ML estimates for possibly hypothetical materials (not first-principles results):

| Crystal | Space group | Theory | Result |
|---|---|---|---|
| Ce3Mg3Zr6TeRh | P31m, trigonal | ML-DFT-r2SCAN | sunlight absorbed by an opaque piece 40.1 % |
| Sc3NbRu4 intermetallic | I4/mmm, tetragonal | ML-DFT-r2SCAN | interband ε2 (3 eV) 19.1 |